Estimates for ideal, clean interfaces

At the ML-estimated r2SCAN+rVV10 level, P42/mnm IrO2(110) on Pnnm Pd2B(010) shows a work of separation of 2.6 J/m^2.
According to ML-estimated r2SCAN+rVV10, the Al(111)–NaF(001) interface (remark: this method failed a lab check: a work of adhesion's change between two substrates) has a work of separation of 0.3 J/m^2.
At the ML-estimated r2SCAN+rVV10 level, the HfIr3(100)/Li(100) interface shows a work of separation of 3.5 J/m^2.
At the ML-estimated r2SCAN+rVV10 level, the ScAl3(110)/PbTe(110) interface (remark: this method failed a lab check: work of separation) shows a work of separation of 1.1 J/m^2.